{"compound": "ML ZrNCl on a MoSi₂(110) electrode", "method": "ML-r2SCAN+rVV10 with HSE06 band edges", "remark": "this method failed a lab check", "electron barrier [eV]": 0.11}
{"compound": "ML MoS₂ on a PdBi₂ electrode", "method": "ML-r2SCAN+rVV10 with HSE06 band edges", "remark": "this method failed a lab check", "electron barrier [eV]": 0.24}
{"compound": "ML Sb₂Te₃ on an Ag(100) electrode", "method": "ML-r2SCAN+rVV10 with HSE06 band edges", "remark": "this method failed a lab check", "electron barrier [eV]": -0.30}
{"compound": "ML MoS₂ on a Zn(0001) electrode", "method": "ML-r2SCAN+rVV10 with HSE06 band edges", "remark": "this method failed a lab check", "electron barrier [eV]": 0.37}
{"compound": "ML phosphorene on a TaN(100) electrode", "method": "ML-r2SCAN+rVV10 with HSE06 band edges", "remark": "this method failed a lab check", "electron barrier [eV]": 0.36}
{"compound": "ML WSi₂N₄ on a ZrTe₂ electrode", "method": "ML-r2SCAN+rVV10 with HSE06 band edges", "remark": "this method failed a lab check", "electron barrier [eV]": 2.01}
{"compound": "ML h-BN on a VSe₂ electrode", "method": "ML-r2SCAN+rVV10 with HSE06 band edges", "remark": "this method failed a lab check", "electron barrier [eV]": 3.90}
{"compound": "monolayer ZrS2 on TaN(110)", "method": "ML-r2SCAN+rVV10 with HSE06 band edges", "remark": "this method failed a lab check", "electron barrier [eV]": 0.40}
{"compound": "monolayer MoSi2N4 on NiSi2(110)", "method": "ML-r2SCAN+rVV10 with HSE06 band edges", "remark": "this method failed a lab check", "electron barrier [eV]": 0.93}
{"compound": "monolayer phosphorene on VSe2", "method": "ML-r2SCAN+rVV10 with HSE06 band edges", "remark": "this method failed a lab check", "electron barrier [eV]": 1.17}
{"compound": "ML PdS₂ on a Co(0001) electrode", "method": "ML-r2SCAN+rVV10 with HSE06 band edges", "remark": "this method failed a lab check", "electron barrier [eV]": 0.76}
{"compound": "monolayer antimonene on Os(10-10)", "method": "ML-r2SCAN+rVV10 with HSE06 band edges", "remark": "this method failed a lab check", "electron barrier [eV]": 1.01}
{"compound": "ML ZrS₃ on a TaS₂ electrode", "method": "ML-r2SCAN+rVV10 with HSE06 band edges", "remark": "this method failed a lab check", "electron barrier [eV]": 1.38}
{"compound": "monolayer PbI2 on Ag(111)", "method": "ML-r2SCAN+rVV10 with HSE06 band edges", "remark": "this method failed a lab check", "electron barrier [eV]": -0.25}
{"compound": "ML MoTe₂ on a Zr(0001) electrode", "method": "ML-r2SCAN+rVV10 with HSE06 band edges", "remark": "this method failed a lab check", "electron barrier [eV]": 0.58}
{"compound": "ML HfS₂ on an Au(111) electrode", "method": "ML-r2SCAN+rVV10 with HSE06 band edges", "remark": "this method failed a lab check", "electron barrier [eV]": 0.31}
{"compound": "ML MoTe₂ on a Ti₃C₂Cl₂ electrode", "method": "ML-r2SCAN+rVV10 with HSE06 band edges", "remark": "this method failed a lab check", "electron barrier [eV]": 0.88}
{"compound": "ML MoSe₂ on a Pt(100) electrode", "method": "ML-r2SCAN+rVV10 with HSE06 band edges", "remark": "this method failed a lab check", "electron barrier [eV]": 0.99}
{"compound": "ML SnSe on a Zn(0001) electrode", "method": "ML-r2SCAN+rVV10 with HSE06 band edges", "remark": "this method failed a lab check", "electron barrier [eV]": 0.70}
{"compound": "monolayer HfSe2 on Ti(10-11)", "method": "ML-r2SCAN+rVV10 with HSE06 band edges", "remark": "this method failed a lab check", "electron barrier [eV]": 0.30}
{"compound": "ML MoSSe (Se side down) on a Ta₂Se electrode", "method": "ML-r2SCAN+rVV10 with HSE06 band edges", "remark": "this method failed a lab check", "electron barrier [eV]": 0.41}
{"compound": "ML SnSe₂ on a Sb(0001) electrode", "method": "ML-r2SCAN+rVV10 with HSE06 band edges", "remark": "this method failed a lab check", "electron barrier [eV]": 0.13}
{"compound": "ML WSi₂N₄ on a PtTe₂ electrode", "method": "ML-r2SCAN+rVV10 with HSE06 band edges", "remark": "this method failed a lab check", "electron barrier [eV]": 1.36}
{"compound": "ML MoSSe (Se side down) on a TaC(100) electrode", "method": "ML-r2SCAN+rVV10 with HSE06 band edges", "remark": "this method failed a lab check", "electron barrier [eV]": 0.38}
{"compound": "ML WS₂ on a Mo(100) electrode", "method": "ML-r2SCAN+rVV10 with HSE06 band edges", "remark": "this method failed a lab check", "electron barrier [eV]": 0.70}
{"compound": "ML BiOCl on a ZrTe₂ electrode", "method": "ML-r2SCAN+rVV10 with HSE06 band edges", "remark": "this method failed a lab check", "electron barrier [eV]": 0.32}
{"compound": "ML PtTe₂ on a ZrN(100) electrode", "method": "ML-r2SCAN+rVV10 with HSE06 band edges", "remark": "this method failed a lab check", "electron barrier [eV]": 0.60}
{"compound": "ML antimonene on a Ti(0001) electrode", "method": "ML-r2SCAN+rVV10 with HSE06 band edges", "remark": "this method failed a lab check", "electron barrier [eV]": 0.84}
{"compound": "ML BiOBr on a PdTe₂ electrode", "method": "ML-r2SCAN+rVV10 with HSE06 band edges", "remark": "this method failed a lab check", "electron barrier [eV]": -0.07}
{"compound": "ML MoSSe (Se side down) on a TaN(100) electrode", "method": "ML-r2SCAN+rVV10 with HSE06 band edges", "remark": "this method failed a lab check", "electron barrier [eV]": 0.45}
{"compound": "ML PdS₂ on a TaN(100) electrode", "method": "ML-r2SCAN+rVV10 with HSE06 band edges", "remark": "this method failed a lab check", "electron barrier [eV]": 0.97}
{"compound": "ML antimonene on an Ir(111) electrode", "method": "ML-r2SCAN+rVV10 with HSE06 band edges", "remark": "this method failed a lab check", "electron barrier [eV]": 0.98}